compound; space group; method; remark; result
BiSeBr; Pnma; ML-r2SCAN+rVV10; -; maximum phonon gap width Δω_max 9 cm-1
RhTl2Li3O6; C2/m; ML-r2SCAN with spin–orbit coupling; -; valence-band spin-splitting constant 0.000 eV Å
TmAu (110)/LaZn5 (11-21) interface; -; ML-r2SCAN+rVV10; -; contact potential difference V_CPD -0.5 eV
KPClF3; Pbca; ML-HSE; -; estimated minimum direct energy gap 6.3 eV
film of AgMg (110) on titanium nitride (001) (rock salt type); -; ML-r2SCAN+rVV10; -; interlayer distance at the interface 2.5 Å
AuCaGe; P63/mmc; ML-r²SCAN; -; E_coh with spin-orbit coupling 3.9 eV per atom
Pd5In3/silicon (111) Schottky junction, with interfacial W; -; ML-r2SCAN with HSE06 band edges; this method failed a lab check; barrier height ΦBp 0.5 eV
ZrRb2Sb2S6; P-3; ML-r2SCAN+rVV10; -; in-plane (ab) hole effective mass 1.1 m₀